Pd2NbTe2 (I4/mmm) by ML-r²SCAN+rVV10 → universal anisotropy index 3.3